ML-r2SCAN+rVV10 with HSE06 band edges gives cubic CuCl(110) covered by cubic antiperovskite Ca₃PN(110) a valence offset (film less substrate) of 1.37 eV.

ML-r2SCAN+rVV10 with HSE06 band edges predicts that Pnnm CaCl2(100) on I-42m Ag2BaGeS4(100) has a valence offset (film less substrate) of -3.06 eV.

ML-r2SCAN+rVV10 with HSE06 band edges predicts that cubic BaS(100) covered by cubic NaBr(100) has a valence offset (film less substrate) of -1.38 eV.

ML-r2SCAN+rVV10 with HSE06 band edges predicts that trigonal HfS₂(0001) covered by cubic AlP(111)A has a valence offset (film less substrate) of 0.92 eV.